Y$_4$RuZn$_3$(111) surface (space group P4/mmm, #123) / ML-r2SCAN meta-GGA / surface energy γ 1.30 J/m²
Zn$_2$CdO$_2$Cl$_2$ (space group C2/m, #12) / ML-r2SCAN meta-GGA / predicted bandgap energy 2.68 eV
TaFe2 (space group P63/mmc), (10-11) surface / ML-RPBE / energy of adsorption of OH (GGA-RPBE) -1.52 eV
amorphous hafnium silicon oxynitride (Hf$_{0.87}$Si$_{0.13}$O$_{0.918}$N$_{0.721}$) / ML-r²SCAN+rVV10 (remark: a learned potential made the glass) / E$_{form}$ -2.71 eV per atom